Machine-learning estimates, not calculations

Co (0001) coating on Ni2B (101) (CuAl2 type) by estimated r²SCAN+rVV10 (remark: this method has passed no lab check, and failed one on pairs that react) -> work of separation (WoS) 4.15 J m-2
cubic TbHg (100)/kesterite Cu2ZnGeTe4 (100) stack by estimated r²SCAN+rVV10 (remark: this method failed a lab check: work of separation) -> work of interfacial separation 2.29 J m-2
hexagonal Ru (0001)/cubic LuRh2 (111) stack by estimated r²SCAN+rVV10 -> work of interfacial separation 4.87 J m-2
Fm-3m ZrC(100) on P6/mmm CoSn(10-10) by estimated r²SCAN+rVV10 -> work of interfacial separation 2.37 J m-2